| Formula | Space group | System | Functional | Remark | Result |
|---|---|---|---|---|---|
| orthorhombic Sr₂Si₅N₈ | Pmn2₁, no. 31 | - | ML-DFT-r2SCAN | - | electronic dielectric constant 4.2 |
| a-HfO₂–Pt₃Au interface, interfacial oxygen 7 nm⁻² | - | - | ML-DFT-r2SCAN | a learned potential made the glass; this method failed a lab check | effective work function 6.3 eV |
| orthorhombic Ca₇SiN₆ | Pbcn, no. 60 | - | ML-DFT-r2SCAN | - | ΔEf -1.2 eV/atom |
| orthorhombic SnAu₂BaS₄ | C222₁, no. 20 | substitutional Br on the S site | ML-DFT-HSE06 | further charges may be stable | transition level ε(0/-1) measured from the VBM 1.1 eV |